Surrogate-model predictions

crystal & symmetry & case & functional & result \\
\hline
m-HfO$_{2}$ & - & C-for-Hf substitution complexed with an In-for-Hf substitution & ML-estimated HSE06 & binding energy (positive if they attract) (between neutral defects) 0.97 eV \\
wurtzite GaN & No. 186 & Be-for-Ga substitution complexed with an Y-for-Ga substitution & estimated HSE06 & binding energy (positive if they attract) (Fermi level at mid-gap) 0.2 eV \\